Please note that all values here are machine-learned estimates of the indicated method's results, not actual calculations or measurements. Some random noise has been added.

Using ML-r2SCAN, we find that the relaxed adhesion energy (work per area to split the interface, minimized over which surface keeps the impurity) for Rh(111) on Hf-ended SrHfO3(101) (orthorhombic perovskite structure) with B at 0.19 monolayer coverage where the two meet (remark: not checked against measurements) is 1.6 J/m2.
Within the ML-r2SCAN approximation, the solute segregation energy (energy with the dopant at its preferred interface site less that with it in the semiconductor) for Zn on the Si sublattice at the interface that SiGe(001) forms with Nb5Si3 (remark: an idealized interface) takes the value -1.2 eV.
The predicted bulk-to-interface segregation energy for an interstitial Fe atom at the V4As3/Si(111) interface (remark: an idealized interface), using ML-r2SCAN, is -2.07 eV.
Using ML-r2SCAN, we find that the work of separation for the Ba(110)/β-NaFeO2-type MgSiN2(100) junction incorporating O at an areal density of 3.1 nm^-2 (remark: not checked against measurements) is about 0.83 J/m².
The table lists the ML-HSE06 binding energy (separated minus paired, all defects neutral) for Mn at a site normally held by Ge directly beside one O atom in place of a host Ge atom in Ge (Fd-3m) as about 1.7 eV.
ML-r2SCAN predicts the interface segregation energy (referenced to the dopant inside the semiconductor, negative if the best interface site attracts it) for interstitial Ni in the interfacial region of Ti3Ga/Si(111) (remark: an idealized interface) to be -1.39 eV.
